## CuAg$_7$Zn$_4$ intermetallic [P$\bar{1}$, triclinic]
ML-DFT-r2SCAN results
lowest principal unscreened plasma frequency: 7.42 eV